Learned estimates of DFT results for real and hypothetical materials.

an ML model of the study of adsorption in HSE06+D4 (starting from r2SCAN's structures) run on (10-10) Au3In surface [No. 194] finished: adsorption energy of H by HSE06+D4 = 0.0 eV
ML-BEEF-vdW, on RPBE's structures run on (0001) HfSc4Co12Ni6Sn2B10 surface [No. 160] finished: adsorption energy of H by BEEF-vdW = -0.3 eV
ML-RPBE run on (102) Ta5Fe3Co2Ni10 surface [No. 82] finished: adsorption energy of H by RPBE = -0.7 eV
ML-DFT (r2SCAN) run on (111) LiRuAl2 surface [No. 225] finished: adsorption energy of H by r2SCAN = -0.6 eV
ML-DFT (r2SCAN) run on (0001) ScW6S8 surface [No. 148] finished: adsorption energy of O by r2SCAN = -0.3 eV
ML-RPBE run on Mg2ZnTeO6 [Fm-3m], (111) surface finished: adsorption energy of OH by RPBE = 1.4 eV
an ML model of the study of adsorption in HSE06+D4 (starting from r2SCAN's structures) run on (101) HgSn3SbP surface [No. 44] finished: adsorption energy of H by HSE06+D4 = -0.2 eV
ML-RPBE run on (111) Mg4PdGa surface [No. 97] finished: adsorption energy of CO by RPBE = -0.5 eV
ML-DFT (r2SCAN) run on (100) HfZr3BO3 surface [No. 221] finished: adsorption energy of H by r2SCAN = -0.6 eV
ML-DFT (r2SCAN) run on (111) LaFe2C2 surface [No. 70] finished: adsorption energy of O by r2SCAN = -2.0 eV
ML-RPBE run on (103) LuTe2 surface [No. 129] finished: adsorption energy of H by RPBE = 0.3 eV
ML-DFT (r2SCAN) run on (110) TiSiTe surface [No. 139] finished: adsorption energy of CO by r2SCAN = -1.1 eV
an ML model of the study of adsorption in HSE06 (starting from r2SCAN's structures) run on Ca5Mg3 [I4/mcm], (001) surface finished: adsorption energy of H by HSE06 = -0.7 eV
ML-DFT (r2SCAN) run on (0001) YPt3Al2 surface [No. 194] finished: adsorption energy of F by r2SCAN = -2.6 eV
ML-RPBE run on Y2Mn2O5 [P-4m2], (112) surface finished: adsorption energy of H by RPBE = -0.2 eV
an ML model of the study of adsorption in HSE06 (starting from r2SCAN's structures) run on (103) ZrScW surface [No. 74] finished: adsorption energy of S by HSE06 = -3.9 eV
an ML model of the study of adsorption in HSE06+D4 (starting from r2SCAN's structures) run on (111) WGeAs surface [No. 129] finished: adsorption energy of O by HSE06+D4 = -0.5 eV
ML-RPBE run on (001) PdZr2Ta3C6 surface [No. 12] finished: adsorption energy of N by RPBE = 0.6 eV
ML-DFT (r2SCAN) run on (010) Cu2ZnSiSe3S surface [No. 8] finished: adsorption energy of S by r2SCAN = 0.1 eV
ML-DFT (r2SCAN) run on Pd2AgSn2 [P-3m1], (0001) surface finished: adsorption energy of H by r2SCAN = 0.0 eV
an ML model of the study of adsorption in HSE06+D4 (starting from r2SCAN+rVV10's structures) run on (0001) Cu4CoS surface [No. 166] finished: adsorption energy of CO by HSE06+D4 = -0.7 eV
an ML model of the study of adsorption in HSE06 (starting from r2SCAN's structures) run on (110) MgSiP2 surface [No. 122] finished: adsorption energy of CO by HSE06 = -0.5 eV
ML-RPBE run on (0001) S2InTe4 surface [No. 166] finished: adsorption energy of COOH by RPBE = 0.5 eV
ML-RPBE run on EuC6 [P63/mmc], (0001) surface finished: adsorption energy of O by RPBE = 0.2 eV